# Neural-network predictions for materials that may not exist

hexagonal MoN (10-10)/hexagonal BN (0001) junction | ML-r²SCAN+rVV10 (remark: this method failed a lab check) | ideal work of separation: 0.5 J/m2
Fm-3m Ir2P(111) on Fm-3m Cu(110), fit 2 | ML-r²SCAN+rVV10 (remark: this method failed a lab check) | ideal work of separation: 3.3 J/m2
R-3m B6P(10-11) on I-42d CdSnP2(100), fit 3 | ML-r²SCAN+rVV10 (remark: this method failed a lab check) | ideal work of separation: 2.3 J/m2
orthorhombic CaSO4 (001)/cubic CaSe (100) junction | ML-r²SCAN+rVV10 (remark: this method failed a lab check) | ideal work of separation: 0.4 J/m2